These calculated values have been blurred a little, so none is exact.

The value we adopt for the approximate r2SCAN meta-GGA upper bound for the barrier height of long-range 3-D migration of migration of the Co(Ta)–V(Ta) pair in WC-type tantalum(III) nitride is about 4.15 eV.
For the (As(Si)–C(O)) defect complex in alpha-quartz silicon(IV) oxide (P3_221, no. 154) (remark: As_Si–C_O(+4) may not be converged; As_Si–C_O can rearrange into a lower defect; the host may rearrange around As_Si–C_O(+2); the host may rearrange around As_Si–C_O(+4)), the transition level (2+/4+) below Ec at the approximate HSE06 hybrid DFT level of theory is about 7.3 eV.
The approximate HSE06 hybrid DFT value of the migration barrier in all three dimensions for migration of the Ga(Ge)–V(Ge) pair in diamond-cubic germanium (q = -2, unpaired electrons: 1) (remark: The final single points moved r2SCAN's barrier by -0.14 eV, so it depends on the k-points, or on which electronic state a run finds; At the lowest form or the saddle a carrier is only weakly bound, and spreads over much of the supercell; The program warned of excitonic_instability at the lowest form or on the highest hop, so an electronic state may not be the lowest) is about 0.8 eV.
Entry for the (V(O)–H(i)) defect complex in bixbyite yttrium sesquioxide (remark: the atom fills the vacancy): approximate HSE06 hybrid DFT pair binding energy (neutral pair from neutral constituents, energy cost of separating the pair) = 3.1 eV.
With approximate HSE06 hybrid DFT, the metastable double donor level (+/2+) below Ec for the (In(Ga)–Ga(i)) defect complex in wurtzite gallium mononitride is 1.60 eV.
As for Au migration by the vacancy mechanism in Cu (Fm-3m, fcc, on Cu's site, paired with a vacancy of Cu), the vacancy formation energy with approximate r2SCAN meta-GGA comes out at 1.10 eV.
The pair binding energy (Fermi energy at mid-gap, energy cost of separating the pair) that approximate HSE06 hybrid DFT assigns to Si on Al's site next to a vacancy of N in wurtzite AlN (P63mc) is about -0.8 eV.
